Neural-network predictions for known or invented materials (not simulated directly).

ML-r2SCAN+rVV10 predicts that C₈H₁₆N₂O₈Te₂ (P1̄) has an effective hole mass for density of states calculations of 7.1 m_e. ML-r2SCAN+U gives MnO₆Sb₂Si (P1̄) an effective hole mass for density of states calculations of 6.9 m_e. ML-r²SCAN predicts that CuHf₂K₄Na₅O₁₂ (P1̄) has an effective hole mass for density of states calculations of 11.5 m_e. ML-r²SCAN gives CuLaSSe (I2₁2₁2₁) an effective hole mass for density of states calculations of 1.22 m_e. ML-r²SCAN gives Gd₂Mo₄O₁₅ (P1̄) an effective hole mass for density of states calculations of 11.8 m_e. ML-r²SCAN predicts that Hg2ZrO4 (Fddd) has an effective hole mass for density of states calculations of 4.0 m_e. ML-r2SCAN+rVV10 gives B₁₅H₁₅NSe₂ (P1̄) an effective hole mass for density of states calculations of 7.1 m_e. ML-r²SCAN predicts that Ac₂Gd₂MoO₁₂Te (P3̄1c) has an effective hole mass for density of states calculations of 5.9 m_e.